Learned estimates of DFT results for real and hypothetical materials.

When amorphous Si73Al27 oxynitride with 14% N is calculated with ML-r2SCAN with HSE06's shift (remark: a learned potential made the glass; this method failed a lab check), the estimated Tauc bandgap Eg is 6.07 eV.
When the In0.5625Al0.1875Ga0.25As0.4375P0.5625/Zn0.1875Hg0.625Mg0.1875Se heterojunction, coherently strained to (001)-oriented InP is calculated with ML-HSE06+SOC (remark: this method failed a lab check), the valence-band offset (In0.5625Al0.1875Ga0.25As0.4375P0.5625 minus Zn0.1875Hg0.625Mg0.1875Se) is 0.17 eV.